Estimates for ideal, clean interfaces

compound  theory  remark  work of separation [J/m²]
orthorhombic cobalt monoboride (001)/rhombohedral indium fluoride (0001) junction  ML-predicted r²SCAN+rVV10  this method failed a lab check: work of separation  1.29
cubic yttrium hexaboride (110)/orthorhombic Hf₃AlN(001) junction  ML-predicted r²SCAN+rVV10  -  4.18
rhombohedral antimony triiodide (0001)/monoclinic lutetium niobate (221̄) junction  ML-predicted r²SCAN+rVV10  -  0.35
fcc cobalt(100)/cubic barium sulfide (100) junction  ML-predicted r²SCAN+rVV10  this method failed a lab check: work of separation  1.07
cubic Co₂MnSi(110)/cubic sodium chloride (110) junction  ML-predicted r²SCAN+rVV10  this method failed a lab check: work of separation  0.65
hexagonal niobium diselenide (0001)/trigonal Li₂CeP₂(0001) junction  ML-predicted r²SCAN+rVV10  this method failed a lab check: work of separation  0.6
rhombohedral cadmium cyanamide (011̄2)/cubic beryllium sulfide (100) junction  ML-predicted r²SCAN+rVV10  -  1.13
monoclinic protactinium oxytribromide (101̄)/rock-salt terbium nitride (100) junction  ML-predicted r²SCAN+rVV10  -  0.37
tetragonal Zr₅Te₄(100)/rhombohedral KErS₂(0001) junction  ML-predicted r²SCAN+rVV10  this method failed a lab check: work of separation  0.23
cubic iridium(111)/titanium dioxide (101) [P4₂/mnm] junction  ML-predicted r²SCAN+rVV10  this method failed a lab check: work of separation  1.73
tetragonal pentavanadium trisilicide (100)/tantalum nitride (101̄0) [P6̄m2] junction  ML-predicted r²SCAN+rVV10  -  3.75
tetragonal diiron boride (001)/rhombohedral barium hexafluorostannate (101̄0) junction  ML-predicted r²SCAN+rVV10  this method failed a lab check: work of separation  0.85
tetragonal tantalum dioxide (100)/cubic rubidium selenide (110) junction  ML-predicted r²SCAN+rVV10  this method failed a lab check: work of separation  0.65
MoSi2-type TaNi₂(112)/cubic iridium(100) junction  ML-predicted r²SCAN+rVV10  -  5.47
Ce(001) on MgF2(100) (rutile structure)  ML-predicted r²SCAN+rVV10  this method failed a lab check: a work of adhesion's change between two substrates  0.59
phase III potassium nitrate (112̄0)/trigonal aluminum phosphate (0001) junction  ML-predicted r²SCAN+rVV10  -  0.8